A fitted model's guesses for known or invented materials (not calculations).

Formula, Functional, Remark, Valence offset (film less substrate) [eV]
KDyS₂(10-14) (R-3m)/TcP₃(100) (Pnma) heterojunction, ML-r2SCAN+rVV10 with HSE06 band edges, 4f levels left out, -1.1
Pm-3m KMgF3(100) on Pnma BaI2(001), ML-r2SCAN+rVV10 with HSE06 band edges, -, -4.2
P21/c BaO2H2(001) on P42/mnm MnO2(110), ML-r2SCAN+rVV10 with HSE06 band edges, -, 0.3
MgS(100) (Fm-3m)/CdSe(110) (F-43m) heterojunction, ML-r2SCAN+rVV10 with HSE06 band edges, -, -0.3
NaBr(100) (Fm-3m)/CuBS₂(110) (I-42d) heterojunction, ML-r2SCAN+rVV10 with HSE06 band edges, -, -1.2
Bi₂OS₂(001) (P4/nmm)/BaTe₃(001) (P-42₁m) heterojunction, ML-r2SCAN+rVV10 with HSE06 band edges, -, 0.7
Si₃Ge(110) (P-4m2) [diamond structure (100)]/Bi₂Al₄O₉(100) (Pbam) heterojunction, ML-r2SCAN+rVV10 with HSE06 band edges, -, 2.5
"BaCO₃(100) (Pnma)/MgCl₂(0001) (P-3m1) heterojunction, lattice match 2", ML-r2SCAN+rVV10 with HSE06 band edges, -, 2.3
HfZrO₄(001) (P2₁) [ferroelectric hafnia (100)]/Bi₂O₂Te(101) (I4/mmm) heterojunction, ML-r2SCAN+rVV10 with HSE06 band edges, -, -3.8
BAs(110) (F-43m)/Cu₂ZnSnS₄(100) (I-4) heterojunction, ML-r2SCAN+rVV10 with HSE06 band edges, -, 0.3
CaCd₂Sb₂(0001) (P-3m1)/LaYO₃(100) (Pnma) heterojunction, ML-r2SCAN+rVV10 with HSE06 band edges, -, 3.3
CaGe₂O₅(100) (P-1)/WSe₂(0001) (P6₃/mmc) heterojunction, ML-r2SCAN+rVV10 with HSE06 band edges, -, -3.3